Estimates from a network trained on simulations for known or invented materials (not calculations):

1. Cs3F2GdH4 (P21/m): ML-r²SCAN+rVV10 shifted to the HSE06 gap predicted onset above band gap 0.167 eV
2. AsF6Fr2K (Fm-3m): ML-r²SCAN shifted to the HSE06 gap predicted onset above band gap 0.054 eV
3. Cs3CrF7 (Pbam): ML-r²SCAN+U shifted to the HSE06 gap predicted onset above band gap 1.352 eV
4. AcClMoO4 (P-1): ML-r²SCAN shifted to the HSE06 gap predicted onset above band gap 0.540 eV
5. LiAsF6 (R-3): ML-r²SCAN shifted to the HSE06 gap predicted onset above band gap 0.338 eV
6. Cd2Cl2HgO2 (C2/m): ML-r²SCAN shifted to the HSE06 gap predicted onset above band gap 0.653 eV
7. Cl6CrFrRu (P312): ML-r²SCAN+U+rVV10 shifted to the HSE06 gap predicted onset above band gap 0.059 eV
8. As5CrO14 (P1): ML-r²SCAN+U shifted to the HSE06 gap predicted onset above band gap 0.559 eV
9. CsF6PbPd (Imma): ML-r²SCAN shifted to the HSE06 gap predicted onset above band gap 0.129 eV
10. ErO2Rb (R-3m): ML-r²SCAN shifted to the HSE06 gap (remark: 4f levels left out) predicted onset above band gap 0.169 eV
11. CsK2La3S8Zr (P1): ML-r²SCAN+rVV10 shifted to the HSE06 gap predicted onset above band gap 0.153 eV
12. Cl8K3MnRh (Pmn21): ML-r²SCAN+rVV10 shifted to the HSE06 gap predicted onset above band gap 0.156 eV
13. AgBr6RbSn (Pmc21): ML-r²SCAN+rVV10 shifted to the HSE06 gap predicted onset above band gap 0.332 eV
14. S4TeZr (P-3m1): ML-r²SCAN+rVV10 shifted to the HSE06 gap predicted onset above band gap 0.285 eV
15. K3Sr3GaP4 (P63mc): ML-r²SCAN+rVV10 shifted to the HSE06 gap predicted onset above band gap 0.179 eV
16. F10H10KNOSi16 (P-1): ML-r²SCAN+rVV10 shifted to the HSE06 gap predicted onset above band gap 0.118 eV
17. AgF6Na (C2/m): ML-r²SCAN shifted to the HSE06 gap predicted onset above band gap 0.191 eV
18. Ca5Al2Si2N8 (Pbcn): ML-r²SCAN shifted to the HSE06 gap predicted onset above band gap 0.304 eV
19. SrHg2F6 (P-31m): ML-r²SCAN shifted to the HSE06 gap predicted onset above band gap 0.857 eV
20. NbO5Se (P1): ML-r²SCAN+rVV10 shifted to the HSE06 gap predicted onset above band gap 0.144 eV
21. BiIn2S4 (P4/nnc): ML-r²SCAN shifted to the HSE06 gap + spin-orbit coupling predicted onset above band gap 0.138 eV
22. Br4C6RbS2 (P212121): ML-r²SCAN shifted to the HSE06 gap predicted onset above band gap 0.072 eV
23. BF14INa6 (P212121): ML-r²SCAN shifted to the HSE06 gap predicted onset above band gap 0.026 eV
24. Cs2F4OS (Cmcm): ML-r²SCAN shifted to the HSE06 gap predicted onset above band gap 0.033 eV